Machine-learning estimates, not calculations

Q: What does ML-estimated r2SCAN+rVV10 give for Fm-3m InTe(111) on Fm-3m NbN(100)?
A: The ideal work of separation (W_sep) is 1 J/m^2.

Task: estimate the ML-estimated r2SCAN+rVV10 result for the Ru7B3 (0001)/Ar (111) interface (remark: this method failed a lab check: work of separation).
Answer: ideal work of separation (W_sep) 0.2 J/m^2

Q: What does ML-estimated r2SCAN+rVV10 give for the interface between Ba (110) and N-terminated Ti3AlN (111) (remark: this method has passed no lab check, and failed one on pairs that react)?
A: The separation work is 1.8 J/m^2.

Q: What does ML-estimated r2SCAN+rVV10 give for the LaGa2 (0001)/Li2CeP2 (0001) interface (remark: this method failed a lab check: work of separation)?
A: The ideal work of separation (W_sep) is 2 J/m^2.

Task: estimate the ML-estimated r2SCAN+rVV10 result for the Mo2GaC (10-12)/NiF2 (100) interface (remark: this method failed a lab check: work of separation).
Answer: ideal work of separation (W_sep) 0.9 J/m^2

Q: What does ML-estimated r2SCAN+rVV10 give for the Ru2Si (001)/cubic GaN (110) interface (remark: this method failed a lab check: work of separation)?
A: The ideal work of separation (W_sep) is 2.6 J/m^2.

Task: estimate the ML-estimated r2SCAN+rVV10 result for I4/mcm Zr2Ni(101) on Cmcm TaB(001).
Answer: ideal work of separation (W_sep) 4.8 J/m^2

Q: What does ML-estimated r2SCAN+rVV10 give for the Au (110)/HfTe3 (001) interface?
A: The ideal work of separation (W_sep) is 1.3 J/m^2.

Task: estimate the ML-estimated r2SCAN+rVV10 result for the Ti2C (110)/FeCo (110) interface.
Answer: ideal work of separation (W_sep) 3.5 J/m^2

Q: What does ML-estimated r2SCAN+rVV10 give for the BAs (111)B/BaTiSi3O9 (0001) interface?
A: The ideal work of separation (W_sep) is 1.3 J/m^2.

Task: estimate the ML-estimated r2SCAN+rVV10 result for Fm-3m Co(100) on P-62m NaO(10-10) (remark: this method failed a lab check: work of separation).
Answer: ideal work of separation (W_sep) 1.8 J/m^2

Task: estimate the ML-estimated r2SCAN+rVV10 result for the Cr3Si (100)/AlSb (110) interface (remark: this method failed a lab check: work of separation).
Answer: ideal work of separation (W_sep) 2.3 J/m^2

Q: What does ML-estimated r2SCAN+rVV10 give for the ScGe (010)/LaCuOSe (101) interface (remark: this method failed a lab check: work of separation)?
A: The ideal work of separation (W_sep) is 1.5 J/m^2.

Q: What does ML-estimated r2SCAN+rVV10 give for P63/mmc AuSn(0001) on R-3c Ti2O3(0001)?
A: The ideal work of separation (W_sep) is 1.8 J/m^2.

Q: What does ML-estimated r2SCAN+rVV10 give for Fm-3m CaF2(110) on Pm-3m KMgH3(100)?
A: The ideal work of separation (W_sep) is 0.6 J/m^2.

Q: What does ML-estimated r2SCAN+rVV10 give for the K (110)/Tb2O2Te (103) interface (remark: this method failed a lab check: work of separation)?
A: The ideal work of separation (W_sep) is 0.6 J/m^2.

Q: What does ML-estimated r2SCAN+rVV10 give for the interface between CoAl (110) and NbSi2 (0001) (remark: this method has passed no lab check, and failed one on pairs that react)?
A: The separation work is 4.1 J/m^2.

Q: What does ML-estimated r2SCAN+rVV10 give for the Ti3Ge (101)/Ag (111) interface?
A: The ideal work of separation (W_sep) is 2.4 J/m^2.

Task: estimate the ML-estimated r2SCAN+rVV10 result for R-3m GeSb2Te4(0001) on P-3m1 HfS2(0001).
Answer: ideal work of separation (W_sep) 0.3 J/m^2

Task: estimate the ML-estimated r2SCAN+rVV10 result for the CaHBr (001)/ZnSe (110) interface.
Answer: ideal work of separation (W_sep) 0.3 J/m^2

Q: What does ML-estimated r2SCAN+rVV10 give for the NdZn (111)/Mo (111) interface?
A: The ideal work of separation (W_sep) is 3.5 J/m^2.

Task: estimate the ML-estimated r2SCAN+rVV10 result for P21/m MoTe2(001) on Cmcm CrB(111).
Answer: ideal work of separation (W_sep) 1 J/m^2

Q: What does ML-estimated r2SCAN+rVV10 give for the interface between Mg (0001) and Ni2Si (210) (remark: this method has passed no lab check, and failed one on pairs that react)?
A: The separation work is 2.4 J/m^2.

Task: estimate the ML-estimated r2SCAN+rVV10 result for the ScPd3 (100)/Pd3S (001) interface.
Answer: ideal work of separation (W_sep) 3 J/m^2

Task: estimate the ML-estimated r2SCAN+rVV10 result for the Hf2Te (001)/YNiSb (110) interface (remark: this method failed a lab check: work of separation).
Answer: ideal work of separation (W_sep) 1.3 J/m^2

Task: estimate the ML-estimated r2SCAN+rVV10 result for the Pm (0001)/NdCuS2 (001) interface (remark: this method failed a lab check: work of separation).
Answer: ideal work of separation (W_sep) 2.2 J/m^2

Q: What does ML-estimated r2SCAN+rVV10 give for the NiSi2 (111)/Zr2Ni (110) interface?
A: The ideal work of separation (W_sep) is 3.8 J/m^2.

Q: What does ML-estimated r2SCAN+rVV10 give for the Pt3Si (11-1)/Zr3O (0001) interface?
A: The ideal work of separation (W_sep) is 5.2 J/m^2.

Q: What does ML-estimated r2SCAN+rVV10 give for P63/mmc Ti2AlN(0001) on P-31m Ta2N(0001)?
A: The ideal work of separation (W_sep) is 6.4 J/m^2.

Task: estimate the ML-estimated r2SCAN+rVV10 result for Fm-3m Ir(110) on P63/mmc Ru2B3(10-12).
Answer: ideal work of separation (W_sep) 4.8 J/m^2

Q: What does ML-estimated r2SCAN+rVV10 give for Nb(110) on Li2O(111) (antifluorite structure) (remark: this method failed a lab check: a work of adhesion's change between two substrates)?
A: The separation work is 0.7 J/m^2.

Task: estimate the ML-estimated r2SCAN+rVV10 result for the PdAs2 (100)/YPt3 (110) interface.
Answer: ideal work of separation (W_sep) 2.9 J/m^2